Estimates, from a fitted model

For each compound: ML-estimated band gap [eV]; ML-estimated ΔH_f [eV/atom]
La0.17Tb1.83Zr2O7, 4.78 -3.85
Cs2SnO2, 2.76 -1.58
Tm7GaSe3O9, 3.04 -3.39
Cu1.7Ni0.3O, 2.37 -0.68
TmSbSe2S, 0.89 -1.20
BeCl1.7Br0.3, 7.36 -1.63
Y2O2(GeN2), 3.52 -2.30
BaAg2SiS4, 2.40 -1.06
LaCdAgP2, 0.91 -0.77
TiSiO4, 4.21 -3.20
Cu0.63Mn0.37In2Se4, 1.10 -0.61
GeSe0.2S0.8, 1.46 -0.34
ordered TlInTe0.5S1.5, 1.91 -0.55
Pb0.34Sr0.66Se, 1.69 -1.65
AgTlCdSnSe4, 1.25 -0.42
Ga0.3Li5.7Hf2O7, 5.59 -2.87
Ba3LaCrO6, 2.37 -3.02
C0.75Sn0.25, 2.36 0.73
Y3AgSiSe7, 2.10 -1.50
BaTi0.58Zr0.42O3, 3.21 -3.55
InHg4As3.9Br2.1, 1.50 -0.27
Gd9Al4AsS2O26, 5.22 -3.23
Ga0.01Si0.99, 1.16 -0.05
Na2Al0.12Ga1.88GeS6, 3.29 -1.00